Surrogate-model predictions

* corundum aluminium oxide, migration of the Re_{Al}–V_{Al} pair, q = -2: estimated DFT (r2SCAN) migration barrier 2.87 eV